Surrogate-model predictions for known or invented materials:

orthorhombic WPtO5 (P222_1) by ML-r2SCAN+U -> heat of formation -1.48 eV atom⁻¹
Ba4Li4TePtO16 (Pc) by ML-HSE06 -> predicted band gap 3.28 eV
SrCl2(110) (Fm-3m)/Si(100) (Fd-3m) stack, lattice match 2 by ML-r2SCAN+rVV10 (remark: this method failed a lab check) -> work of separation 0.48 J/m²
monoclinic MnTa2P6O21 (P2_1/c) by ML-r2SCAN+U -> modulus of rigidity 34.7 GPa
monoclinic Na8As2S (C2/m) by ML-HSE06 with spin-orbit coupling where it matters, averaged at 300 K, over all directions -> direction-averaged hole mass from HSE06 0.98 m_e
NdTa7O19 (P-6c2) by ML-r2SCAN -> hole effective mass mh* 5.7 m_e
Hf3Zn6Ga2Ir9 (P4/mbm), (211) surface by ML-r2SCAN -> F adsorption energy (r2SCAN) -1.78 eV
NbVNi2 (P4/mmm), (001) surface by ML-r2SCAN -> E_surf 2.71 J/m²
VP on AlGaAs2(001) by ML-r2SCAN -> interfacial energy γ 1.51 J/m²
Ca5Ag3 contact to AlGaN2(000-1) by ML-r2SCAN with HSE06 band edges (remark: this method failed a lab check) -> n-type Schottky barrier height 2.00 eV
amorphous Zr0.7Ga0.3O1.85 gate dielectric on Ge by ML-r2SCAN with hybrid band edges (remark: a learned potential made the glass; this method failed a lab check) -> conduction band offset (Zr0.7Ga0.3O1.85 relative to Ge) 2.08 eV
(01-18)-oriented rhombohedral CuPt2Sr4 surface (R-3m) by ML-r2SCAN -> work function φ 2.51 eV